These calculated values have been blurred a little, so none is exact

Formula	Space group	Case	Theory	Remark	Result
cubic Sc2O3	Ia-3	first-neighbour pair formed by a vacancy on the Sc sublattice and N at a site normally held by O	approximate HSE06	-	pair binding energy at total charge +1 4.97 eV
monoclinic HfO2	P21/c	one N atom in place of a host O atom next to Nb on the Hf sublattice	approximate HSE06	the host may rearrange around N_O–Nb_Hf(+4); the host may rearrange around N_O(+3)	energy released by the reaction N_O(+3) + Nb_Hf(+1) → N_O–Nb_Hf(+4) 0.27 eV
hexagonal La2O3	P-3m1	missing lanthanum atom next to interstitial hydrogen	approximate HSE06	the host may rearrange around v_La–H_i(0); the host may rearrange around v_La(-1)	binding energy associated with v_La(-1) + H_i(+1) → v_La–H_i(0) 0.76 eV
c-Si	-	nearest-neighbor pair of P replacing a Si atom and Au in place of one Si atom	approximate HSE06	-	complex binding energy for total charge +1 0.76 eV
4H-SiC	P63mc	single Si vacancy directly beside a single N atom replacing C	approximate HSE06	N_C–v_Si can rearrange into a lower defect; v_Si can rearrange into a lower defect	charge-neutral pair binding energy 3.73 eV
bixbyite Y2O3	-	nitrogen on the oxygen site paired with a missing yttrium atom	approximate HSE06	N_O–v_Y(-4) may not be converged	binding energy associated with N_O(-1) + v_Y(-3) → N_O–v_Y(-4) -1.09 eV
B1 MgO	-	B_Mg-Li_Mg complex	approximate HSE06	-	binding energy of the pair in charge state -1 0.5 eV
monoclinic Ga2O3	-	Sn_Ga-V_O pair	approximate HSE06	Sn_Ga–v_O(+3) has rearranged away from the named sites	binding energy of the +3 complex -1.08 eV